CuSn4 (Ccce) | ML-r2SCAN | vibrational free energy (100 K) 6.7 meV/atom
AgCuO2 (C2/m) | ML-r2SCAN | vibrational free energy (100 K) 53.4 meV/atom